Rough figures, taken from calculations and perturbed at random

Formula, Space group, Case, Functional, Remark, Result
CdTe, F-43m, "N migration by the interstitial mechanism, zinc-blende, charge 0, unpaired electrons: 1", approximate r²SCAN, "The search reached its limit of time before it had tried every likely hop, so a lower path is likelier than usual", migration barrier for 3D diffusion 0.8 eV
C, Fd-3m, P on C's site next to P on C's site, approximate HSE, -, pair binding energy for P_C¹⁺ + P_C¹⁺ → (P_C-P_C)²⁺ (isolated defects minus complex) -2.4 eV
monoclinic HfO₂, -, sulfur–titanium defect pair (SO–TiHf), approximate HSE, -, pair binding energy for S_O⁰ + Ti_Hf²⁻ → (S_O-Ti_Hf)²⁻ (isolated defects minus complex) 1.08 eV
monoclinic ZrO₂, "P2₁/c, no. 14", chlorine–nitrogen defect pair (ClO–NO), approximate HSE, -, acceptor ionization energy (1−/0) 4.81 eV
HfSiO4, I41/amd, Si on Hf's site, approximate HSE, the host may rearrange around Si_Hf(+2), charge-state transition level (1+/2+) referenced to the VBM 0.42 eV
LaAlO3, R-3c, "H migration by the interstitial mechanism, rhombohedral, charge -1", approximate r²SCAN, -, migration barrier in the (0 0 1) plane 1.69 eV
garnet Y₃Al₅O₁₂, -, "interstitial silicon (Siᵢ) diffusion, charge state +2", approximate r²SCAN, "1 of the search's elastic bands or relaxations gave no result, which could hide a lower path; In r2SCAN a form with the displaced host atom further from the guest, or the host further rearranged, lies up to 0.4 eV below the lowest compact form", migration barrier for 3D diffusion 1.62 eV
β-Ga₂O₃, -, "interstitial platinum (Ptᵢ) diffusion, charge state 0", approximate r²SCAN, -, migration energy along [0 1 0] 0.86 eV